Estimated by a model fitted to DFT

## film of NbGe<sub>2</sub> (10-10) on Zr<sub>2</sub>Ni (211)
surrogate r2SCAN+rVV10 results
work of separation: 3.76 J/m²

## film of TaB<sub>2</sub> (10-12) on AlGaN<sub>2</sub> (010) [wurtzite (10-10)]
surrogate r2SCAN+rVV10 results
remark: this method failed a lab check: work of separation
work of separation: 2.29 J/m²

## film of PmPo (100) on LaBr<sub>3</sub> (11-20)
surrogate r2SCAN+rVV10 results
remark: this method failed a lab check: work of separation
work of separation: 0.59 J/m²

## P21/m MoTe2(001) on Imma Zn2SnO4(101) [spinel (111)]
surrogate r2SCAN+rVV10 results
remark: this method failed a lab check: work of separation
work of separation: 0.76 J/m²

## Fm-3m GeTe(110) on F-43m BN(110)
surrogate r2SCAN+rVV10 results
work of separation: 0.33 J/m²

## Fdd2 Y3Ge5(011) on I4/m Zr5Te4(100)
surrogate r2SCAN+rVV10 results
work of separation: 1.06 J/m²

## film of Pd<sub>20</sub>Te<sub>7</sub> (11-20) on bcc W (111)
surrogate r2SCAN+rVV10 results
work of separation: 3.97 J/m²

## film of CuS<sub>2</sub> (100) on NbAu<sub>2</sub> (11-20)
surrogate r2SCAN+rVV10 results
work of separation: 2.26 J/m²